K3Sc8S12 [P-3m1]
functional: ML-r2SCAN+rVV10
ΔEf: -2.13 eV/atom

KSrI2Br [Cmcm]
functional: ML-r2SCAN+rVV10
ΔEf: -1.98 eV/atom